Estimates, from a fitted model

Table. ML-estimated formation enthalpy [eV atom⁻¹].
Cs9Ta3CdS13 -1.4
Pt₀.₉₇S₁.₉₂O₀.₀₈ -0.36
intermetallic Zr₃Co₄ -0.36
Ca3F2 -2.5
I4/m Sr₂SeCrO₆ -2.3
SrMnSb6Pt3 -0.57
P2₁/c Sr₃BrF₅ -4.0
sodium strontium nitride (NaSrN) -0.38
Gd2S3O12 -2.4
thallium chloride (TlCl₃) -0.8
BaH₂SeO₅ -1.6
nickel indium oxide (Ni₂.₉In₀.₁O₄) -1.2
ZnCdBr₂Cl₂ -1.2
intermetallic Ca₂Cr 0.07
CdCl₁.₃Br₀.₇ -1.3
cesium chromium nitride (Cs₃CrN₃) -0.43
Si0.73Y0.27N -1.4
iron cobalt nitride (Fe₀.₇₅Co₀.₂₅N₀.₉₁) -0.20
lithium tungsten nitride (Li₃WN₃) -0.76
calcium bismuth oxide (CaBi₄O₇) -1.6
SmIO -3.0
cesium tantalum fluoride (CsTaF₆) -3.4
intermetallic PtTa -0.65
beryllium zinc oxide (Be₀.₃₄Zn₀.₆₆O) -2.2